formula	symmetry	case	functional	remark	result
amorphous Nb73N16Ga11	-	-	ML-r2SCAN meta-GGA	a learned potential made the glass; the modulus is about 15% above a fully relaxed glass's	Young's modulus E 158 GPa
Im-3m W(100) on Cmcm Nb2B3(010)	-	-	ML-r2SCAN+rVV10	this method failed a lab check	interfacial work of separation 6.40 J m-2
ScIn3Ga2SeS7	No. 13	-	ML-r2SCAN meta-GGA	-	predicted bandgap energy 1.07 eV
interface of β-AlxIn1−xGaO3 (x = 0.75) with β-(InxGa1−x)2O3 (x = 0.25) on β-Ga2O3(001)	-	-	an ML model of a dielectric-dependent hybrid + spin-orbit coupling	this method failed a lab check	valence band lineup (β-Al0.75In0.25GaO3 measured from β-In0.5Ga1.5O3) -0.16 eV
Pt5ZnAl2	No. 65	(221) facet	ML-RPBE	-	RPBE adsorption energy of N 0.80 eV
Pm-3m BaNbO3(110) on Fm-3m CaSe(100)	-	-	ML-r2SCAN+rVV10 with HSE06 band edges	this method failed a lab check	E_c − E_F at the interface 0.82 eV
film of CrPt on HfO2	-	-	ML-r2SCAN meta-GGA	a learned potential made the glass	work of adhesion W_ad for rigid separation 2.63 J m-2
BaAg8Al4	No. 139	(301) facet	ML-RPBE	-	RPBE adsorption energy of C 3.16 eV
Ti2Cd4N	No. 164	(10-12) facet	ML-r2SCAN meta-GGA	-	workfunction 3.98 eV
Sr2LaSb3O11	No. 201	-	an ML model of an optimally tuned hybrid with spin-orbit coupling	-	predicted bandgap energy 4.50 eV
germanium-phosphorus-tellurium-selenium glass (24 at.% Ge, 30 at.% P, 35 at.% Te and 11 at.% Se)	-	-	ML-r2SCAN meta-GGA	a learned potential made the glass	static k value 21.4
Fm-3m BaF2(110) on Pbca HfO2(010)	-	-	ML-r2SCAN+rVV10 with HSE06 band edges	-	valence band lineup (BaF2 measured from HfO2) -2.28 eV